compound & symmetry & system & theory & remark & result \\
\hline
Ba2AgO & P2_1/c & - & ML-r2SCAN+rVV10 & - & ΔE_f -1.48 eV/atom \\
Sb2IClO2F16 & Pna2_1 & Mo_Cl center, in the growth regime where the defect forms most readily & ML-r2SCAN+rVV10 with HSE06 band edges & further charges may be stable & defect formation energy E^f for a mid-gap Fermi level 1.84 eV \\
ZrAsN3 & C2/c & - & ML-HSE06 & - & optical permittivity ε_opt 6.35 \\
BeIn2Te4 & I-4 & - & ML-r2SCANh & without LO-TO splitting & highest-frequency Γ mode without LO–TO splitting 439 cm^-1 \\